Machine-learning estimates, not calculations

We ran ML-r2SCAN+rVV10 on Ni(111) on top of Ta2C(0001) (remark: this method has passed no lab check, and failed one on pairs that react) and found that its interfacial cleavage energy is 5.62 J m⁻².